Estimates from a network trained on simulations for possibly hypothetical materials (not simulated directly):

BaSc2Al9 (space group #194) was studied in ML-DFT-r2SCAN, where its density of states at the Fermi level equals 0.477 per eV per atom.
Within ML-DFT-r2SCAN, MnTe2 (space group P21/c) is found to have an elastic tensor component C33 of 61 GPa.
BaCaBr2 (space group #166) was studied in ML-DFT-r2SCAN, where its average phonon frequency ⟨ω⟩ equals 100 cm^-1.
V9Mo4Ir3Pt8 (space group #148) was studied in ML-DFT-r2SCAN, where its minimum plasma energy ħω_p equals 2.06 eV.
CuSi3 (space group #63) was studied in ML-DFT-r2SCAN, where its Young modulus equals 138 GPa.
Ca2CrNi3P4 (space group #115) was studied in ML-DFT-r2SCAN, where its theoretical density equals 4.85 g/cm3.
Within ML-DFT-r2SCAN, the (010) Ti3NbO surface (space group #63) is found to have a direction-averaged surface stress (tensile positive) of 1.07 N/m.
Ca2PdGa3 (space group #191) was studied in ML-DFT-r2SCAN, where its opaque-surface solar absorptance α_sol equals 38.3 %.
Within ML-r2SCAN+U, TlVW2O8 (space group P-3m1) is found to have an energy separation to the next conduction band of the same spin of 1.31 eV.
Sr6Si2O (space group #14) was studied in ML-DFT-r2SCAN, where its T_Debye equals 254 K.
Within ML-DFT-r2SCAN, HfSnO4 (space group #65) is found to have a polaron mass for electrons of 0.47 m0.
Within ML-DFT-r2SCAN, RbCsNa2Li12Si4O16 (space group #87) is found to have a predicted minimum vertical gap between the valence and conduction bands of 5.65 eV.
Nb3Au (space group #166) was studied in ML-DFT-r2SCAN, where its volume equals 17.7 Å3/atom.
Within ML-DFT-r2SCAN, ScNi4Ge (space group #65) is found to have a universal anisotropic index of 0.254.
BaAu2NbS4 (space group P-1) was studied in ML-r2SCAN+rVV10, where its ΔE_f with SOC equals -1.08 eV atom⁻¹.
Within ML-DFT-r2SCAN, NiSiSe (space group Pca21) is found to have a phonon free energy F_ph(200 K) of 30.4 meV atom⁻¹.
Ga2NiPdSe6 (space group #164) was studied in ML-r2SCAN+rVV10, where its absorptive part of the interband relative permittivity at 5 eV equals 6.25.
SrMn3ZnF10 (space group #15) was studied in ML-r2SCAN+U and HSE06, where its below-bandgap Fresnel reflectance equals 0.0386.
Within ML-r2SCAN+rVV10, KPbBiBr6 (space group #163) is found to have a predicted minimum vertical gap between the valence and conduction bands of 3.52 eV.
MnCu5 (space group #65) was studied in ML-DFT-r2SCAN, where its unscreened free-carrier plasma energy ħω_p equals 7.20 eV.
Within ML-DFT-r2SCAN, LiZnPdBi (space group #216) is found to have an unscreened free-carrier plasma energy ħω_p of 4.77 eV.
Within ML-DFT-r2SCAN, HgMgO2 (space group Pmn21) (at 300 K) is found to have a heat capacity at constant volume (C_v) of 2.40 MJ/(m³ K).
Y2ScCuAl3Ge2 (space group #38) was studied in ML-DFT-r2SCAN, where its ρλ along the most favorable axis equals 17.5 ×10⁻¹⁶ Ω m².
Within ML-r2SCAN+U, Mg26V5P6O36 (space group #74) is found to have a spontaneous magnetization of 0.008 T.